Estimates, from a fitted model

ML-estimated band gap [eV]
Cs2NaY0.75In0.25Cl6: 6.1
PrV2Bi3O11: 2.5
MgZn6Cd6Hg3S16: 2.4
Ca4Tl4P19: 1.3
BaHPdS: 1.9
CsAlTe2 (I4/mcm): 2.7
FeSbIr2Pb2Se9: 0.59
WO2.1S0.9: 2.0